Surrogate-model predictions

1. Ir4Si5 (001) [P2_1/m] grown on TaAs (101) [I4_1md]: ML-predicted r²SCAN+rVV10 interface separation energy 3.46 J/m2
2. AuZn (111) [Pm-3m] grown on CdF2 (111) [Fm-3m]: ML-predicted r²SCAN+rVV10 (remark: this method failed a lab check: work of separation) interface separation energy 0.76 J/m2